Estimated by a model fitted to DFT

{"formula": "HfO2", "sg": "Pca21", "case": "B on Hf's site next to Sn on Hf's site", "xc": "surrogate HSE06 hybrid DFT", "binding energy for neutral pair from neutral constituents (positive if bound) [eV]": 0.31}
{"formula": "monoclinic zirconia", "sg": "No. 14", "case": "Na_i–N_O pair", "xc": "ML-estimated HSE06 hybrid DFT", "binding energy for neutral pair from neutral constituents (positive if bound) [eV]": 3.93}